Estimates, from a fitted model

ML-estimated c-axis length [ångströms]
AsRu2Si2 (I4/mmm), 10.06
DyZnSbO (P4/nmm, No. 129), 9.93
Ag9LaTe6 (I4/m, No. 87), 6.81
Tb0.36La0.64WIn5 (P4/mmm), 10.05
KFeI3 (R3m, No. 160), 8.44
Cu2GeSe4 (I41/amd, No. 141), 14.11
CoH7C3Br0.01N0.99O6 (P63, No. 173), 8.77
AgSb2O5 (P4/ncc), 11.62